Task: estimate the ML-r2SCAN+rVV10 with HSE06 band edges result for the single-layer WSe2/VSe2 interface (remark: this method failed a lab check).
Answer: electron Schottky barrier 1.56 eV

Q: What does ML-r2SCAN+rVV10 with HSE06 band edges give for monolayer BiOBr on Sn(101) (remark: this method failed a lab check)?
A: The electron Schottky barrier is -0.35 eV.

Q: What does ML-r2SCAN+rVV10 with HSE06 band edges give for the single-layer MoSSe (S side down)/IrTe2 interface (remark: this method failed a lab check)?
A: The electron Schottky barrier is 0.57 eV.

Task: estimate the ML-r2SCAN+rVV10 with HSE06 band edges result for monolayer ZrS2 on Co(0001) (remark: this method failed a lab check).
Answer: electron Schottky barrier 0.41 eV